Estimates from a network trained on simulations for possibly hypothetical materials (not simulated directly).

B2K2La2O7 (space group P2_1/c, #14), 300 K by ML-r²SCAN => frequency ω at which the normalized cumulative κL reaches 50% 47 cm⁻¹
MgO12Ru2Sr6 (space group C2/m, #12), 300 K by ML-r²SCAN => frequency ω at which the normalized cumulative κL reaches 50% 57 cm⁻¹
Ca2CrNbO6 (space group P21/c), at 300 K by ML-r²SCAN+U => frequency ω at which the normalized cumulative κL reaches 50% 86 cm⁻¹
CdNa2S4Sn (space group Pmn2_1, #31), 300 K by ML-r²SCAN+rVV10 => frequency ω at which the normalized cumulative κL reaches 50% 32 cm⁻¹
BaPdVF6 (space group P-31c), at 300 K by ML-r²SCAN+U => frequency ω at which the normalized cumulative κL reaches 50% 40 cm⁻¹
Rb2MgPb (space group Cmcm), at 300 K by ML-r²SCAN => frequency ω at which the normalized cumulative κL reaches 50% 23 cm⁻¹
Ba3YIrS6 (space group R-3c), at 300 K by ML-r²SCAN => frequency ω at which the normalized cumulative κL reaches 50% 46 cm⁻¹
Bi2Sr3Te (space group Immm, #71), 300 K by ML-r²SCAN+rVV10 => frequency ω at which the normalized cumulative κL reaches 50% 37 cm⁻¹
CdLaRbTe3 (space group Cmcm, #63), 300 K by ML-r²SCAN+rVV10 => frequency ω at which the normalized cumulative κL reaches 50% 29 cm⁻¹
Al2SbP (space group I-42d), at 300 K by ML-r²SCAN+rVV10 => frequency ω at which the normalized cumulative κL reaches 50% 47 cm⁻¹
CuTi2O5 (space group C2/c), at 300 K by ML-r²SCAN => frequency ω at which the normalized cumulative κL reaches 50% 79 cm⁻¹
MgNiO3 (space group R-3), at 300 K by ML-r²SCAN => frequency ω at which the normalized cumulative κL reaches 50% 116 cm⁻¹
K3S6Sc2Y (space group C2/m, #12), 300 K by ML-r²SCAN => frequency ω at which the normalized cumulative κL reaches 50% 66 cm⁻¹
AgBiCuF6 (space group C2/c, #15), 300 K by ML-r²SCAN+U => frequency ω at which the normalized cumulative κL reaches 50% 32 cm⁻¹
Ag2CdSiTe4 (space group I-42m, #121), 300 K by ML-r²SCAN+rVV10 => frequency ω at which the normalized cumulative κL reaches 50% 23 cm⁻¹
CaO3Sn (space group R-3, #148), 300 K by ML-r²SCAN => frequency ω at which the normalized cumulative κL reaches 50% 68 cm⁻¹
Ac2O2Se (space group P-3m1, #164), 300 K by ML-r²SCAN => frequency ω at which the normalized cumulative κL reaches 50% 57 cm⁻¹
CdCu2GeS2Te2 (space group C2, #5), 300 K by ML-r²SCAN => frequency ω at which the normalized cumulative κL reaches 50% 29 cm⁻¹
BNaO3Sr (space group P2_1/c, #14), 300 K by ML-r²SCAN => frequency ω at which the normalized cumulative κL reaches 50% 62 cm⁻¹
Dy3Ga5O18SiW2 (space group I2_12_12_1, #24), 300 K by ML-r²SCAN => frequency ω at which the normalized cumulative κL reaches 50% 50 cm⁻¹
K2HfO3 (space group Pm-3m), at 300 K by ML-r²SCAN => frequency ω at which the normalized cumulative κL reaches 50% 93 cm⁻¹
BaBe3O4 (space group P-62c), at 300 K by ML-r²SCAN => frequency ω at which the normalized cumulative κL reaches 50% 125 cm⁻¹
HO3PdZn (space group Cmc2_1, #36), 300 K by ML-r²SCAN+U => frequency ω at which the normalized cumulative κL reaches 50% 68 cm⁻¹
HfO6Pt2 (space group Pnnm, #58), 300 K by ML-r²SCAN+U => frequency ω at which the normalized cumulative κL reaches 50% 71 cm⁻¹
wurtz-stannite Ag2CdGeS4, 300 K by ML-r²SCAN+rVV10 => frequency ω at which the normalized cumulative κL reaches 50% 23 cm⁻¹
Sr3AlAs3 (space group Cmce), at 300 K by ML-r²SCAN+rVV10 => frequency ω at which the normalized cumulative κL reaches 50% 37 cm⁻¹
BaBeO7Te2 (space group Ama2, #40), 300 K by ML-r²SCAN => frequency ω at which the normalized cumulative κL reaches 50% 55 cm⁻¹
Ca3Hf2N6Sn (space group C2/m, #12), 300 K by ML-r²SCAN => frequency ω at which the normalized cumulative κL reaches 50% 74 cm⁻¹
AlCaRhZr (space group F-43m, #216), 300 K by ML-r²SCAN => frequency ω at which the normalized cumulative κL reaches 50% 67 cm⁻¹
Nd2O4SSi (space group Pbcm, #57), 300 K by ML-r²SCAN => frequency ω at which the normalized cumulative κL reaches 50% 58 cm⁻¹
K2Cd2NiSnHg4Se10 (space group P42mc), at 300 K by ML-r²SCAN => frequency ω at which the normalized cumulative κL reaches 50% 20 cm⁻¹
BaRa4S5 (space group C2/m, #12), 300 K by ML-r²SCAN => frequency ω at which the normalized cumulative κL reaches 50% 31 cm⁻¹